Approximate values from a learned model for known or invented materials (not first-principles results)

Q: What does ML-r2SCAN give for Na$_2$Er$_2$In$_2$TeO$_{10}$ (P2$_1$/c, no. 14) (remark: 4f levels left out)?
A: The predicted minimum direct band gap is 2.9 eV.

Task: estimate the ML-r2SCAN result for YbAsS4 (I41/acd).
Answer: predicted minimum direct band gap 0.4 eV

Q: What does ML-r2SCANh give for CaMgS2 (R-3m)?
A: The predicted minimum direct band gap is 4.6 eV.

Q: What does ML-r2SCAN give for NaScO2 (I41/amd)?
A: The predicted minimum direct band gap is 4.6 eV.

Task: estimate the ML-r2SCAN+U result for Cr2VMoO6 (R3).
Answer: predicted minimum direct band gap 1.6 eV

Q: What does ML-r2SCAN give for TlCa$_2$YCu$_2$O$_7$ (P4/mmm, no. 123)?
A: The predicted minimum direct band gap is 0.9 eV.

Task: estimate the ML-HSE06+D3 result for Mg$_2$Ga$_2$C$_2$S (R$\bar{3}$m, no. 166).
Answer: predicted minimum direct band gap 2.4 eV

Q: What does ML-r2SCAN+rVV10 give for CaAu$_2$SrS$_4$ (I222, no. 23)?
A: The predicted minimum direct band gap is 1.2 eV.

Task: estimate the ML-r2SCAN result for Cs$_2$KGdF$_6$ (P2$_1$/c, no. 14).
Answer: predicted minimum direct band gap 6.7 eV

Q: What does ML-HSE06 give for C$_9$H$_{18}$N$_4$Te$_5$ (P2$_1$, no. 4)?
A: The predicted minimum direct band gap is 1.7 eV.

Q: What does ML-r2SCAN+U give for YNi2PaO6 (Ibam)?
A: The predicted minimum direct band gap is 2.8 eV.

Q: What does ML-HSE06 give for TlRa$_2$InCu$_2$O$_7$ (P4/mmm, no. 123)?
A: The predicted minimum direct band gap is 2.1 eV.